cubic Hg4Cu9Li3Se16 in P-43m, no. 215 / ML-r²SCAN / B0 58 GPa